an ML model of a dielectric-dependent hybrid + SOC predicts that the β-(Al0.75In0.25)2O3–β-Al1.25In0.25Ga0.5O3 heterointerface, coherently strained to (001)-oriented β-Ga2O3 (remark: this method failed a lab check) has a barrier height for holes going from β-Al1.5In0.5O3 to β-Al1.25In0.25Ga0.5O3 of 0.0 eV. an ML model of a dielectric-dependent hybrid + SOC gives the PbHf0.75Sn0.25O3–YLuO3 heterointerface, coherently strained to (001)-oriented KNbO3 (remark: this method failed a lab check) a barrier height for holes going from PbHf0.75Sn0.25O3 to YLuO3 of 0.1 eV. an ML model of a dielectric-dependent hybrid + SOC predicts that the La0.5Y0.5Al0.5Sc0.5O3–SrGeO3 heterointerface, coherently strained to (001)-oriented NdGaO3 (remark: this method failed a lab check) has a barrier height for holes going from La0.5Y0.5Al0.5Sc0.5O3 to SrGeO3 of 0.0 eV. an ML model of a dielectric-dependent hybrid + SOC predicts that the AgNbO3–K0.5Ag0.5TaO3 heterointerface, coherently strained to (001)-oriented CaTiO3 (remark: this method failed a lab check) has a barrier height for holes going from AgNbO3 to K0.5Ag0.5TaO3 of 0.6 eV.